ML-r²SCAN and r²SCAN+rVV10 gives TlSmSe$_{2}$ (R-3m) a wavenumber of the highest-lying longitudinal polar phonon of 193 1/cm. ML-r²SCAN+rVV10 predicts that an orthorhombic PtSi(101)/tetragonal Hf$_{3}$Ge$_{2}$(100) stack has a ΔΦ (film relative to the substrate) of 1.7 eV. ML-DFT (r2SCAN) gives Ca$_{3}$Sn$_{2}$GeSi (Imm2) a S-wave velocity V$_{S}$ of 2.6 km/s. ML-DFT-PBEsol predicts that Ca2Co4Ge2SbTe (Immm) has a Young modulus of 140 GPa. ML-DFT (r2SCAN) predicts that Sc$_{5}$CCl$_{8}$ (P-1) has an average volume per atom of 21 Å3/atom. ML-DFT (r2SCAN) gives Mg2Ge3O8 (C2/c) an E$_{g}$ (r2SCAN, no SOC) of 4.1 eV. ML-r²SCAN + SOC gives RbCaSbBr6 (P312) a r2SCAN-calculated gap including spin-orbit effects of 3.0 eV. ML-DFT (r2SCAN) predicts that Pd$_{6}$PtGeTe$_{2}$ (I4mm) has an interband contribution to ε$_{2}$ at 0.5 eV of 57. ML-r²SCAN+rVV10 with HSE06 band edges predicts that a P-on-Al antisite in Al$_{27}$AsP$_{26}$ (F-43m) (at the chemical potential limit most favorable to the defect) (remark: further charges may be stable) has an energy of formation for net charge +2 with the electron chemical potential at the VBM of -0.5 eV. ML-r²SCAN+rVV10 gives P6/mmm NdGa2(0001) on P42/nmc ZrO2(100) a dipole-induced potential shift at the interface of 1.1 eV. ML-DFT (r2SCAN) predicts that BaZnI4 (P21/c) has a predicted dE_g/d ln V of 2.2 eV. ML-r²SCAN+rVV10 predicts that Rb$_{6}$MgSnPb$_{3}$Br$_{4}$ (I4/mmm) has an effective mass of conduction electrons within the a–b plane of 0.27 m_0.